Surrogate-model predictions

Calculations on trigonal Te(10-10) covered by tetragonal CuAlTe2(110) with estimated r2SCAN+rVV10 yield an interface separation energy of 0.47 J/m2.
With estimated r2SCAN+rVV10, we obtain for tetragonal Zr3Si(100) covered by cubic YbHg(100) an interface separation energy of 2.43 J/m2.
Calculations on cubic LiCl(100) covered by cubic LaTe(100) with estimated r2SCAN+rVV10 (remark: this method failed a lab check: work of separation) yield an interface separation energy of 0.37 J/m2.
With estimated r2SCAN+rVV10, we obtain for tetragonal CoGa3(111) covered by cubic AuZn(111) an interface separation energy of 2.2 J/m2.
Calculations on tetragonal BiOI(001) covered by tetragonal InBi(001) with estimated r2SCAN+rVV10 (remark: this method failed a lab check: work of separation) yield an interface separation energy of 0.2 J/m2.
Calculations on cubic HfIr3(111) covered by cubic Al(110) with estimated r2SCAN+rVV10 yield an interface separation energy of 4.4 J/m2.
Calculations on triclinic In4Sn3O12(001) covered by orthorhombic ZnSb(010) with estimated r2SCAN+rVV10 yield an interface separation energy of 1.03 J/m2.
With estimated r2SCAN+rVV10, we obtain for Pm-3m HoHg(111) on P4/mmm PdHg(110) an interface separation energy of 2.45 J/m2.
Calculations on Pnma Cr3C2(101) on Fm-3m Co2MnGa(110) with estimated r2SCAN+rVV10 yield an interface separation energy of 4.36 J/m2.
With estimated r2SCAN+rVV10, we obtain for cubic BN(100) covered by cubic CuAu3(100) (remark: this method failed a lab check: work of separation) an interface separation energy of 1.82 J/m2.
Calculations on tetragonal NbGa3(001) covered by rhombohedral Y2C(0001) with estimated r2SCAN+rVV10 yield an interface separation energy of 2.77 J/m2.
Calculations on W(110) on Sr2TiO4(001) (K2NiF4 structure) with estimated r2SCAN+rVV10 (remark: this method failed a lab check: a work of adhesion's change between two substrates) yield a work of interfacial separation per unit area of 1.44 J/m2.